Machine-learning estimates, not calculations

cubic TiC(100) with a cubic LaNi2(111) overlayer
functional: surrogate r2SCAN+rVV10
W_sep: 2.2 J/m^2

cubic ScPdSb(110) with a monoclinic Ni5Ge3(100) overlayer
functional: surrogate r2SCAN+rVV10
remark: this method failed a lab check: work of separation
W_sep: 2.6 J/m^2